Rough figures, taken from calculations and perturbed at random

## rutile GeO2, Ti_i diffusion, q=+2
approximate DFT-r2SCAN results
remark: At the highest saddle the closed shell isn't the lowest electronic state
ΔE_m ([0 0 1] direction): 2.6 eV

## beta-Ga2O3, nearest-neighbor N_O–C_O pair
approximate DFT-HSE06 results
remark: the host may rearrange around C_O(+2)
pairing energy (energy released on pairing) for C_O^+2 + N_O^-1 -> (C_O-N_O)^+1: 2.7 eV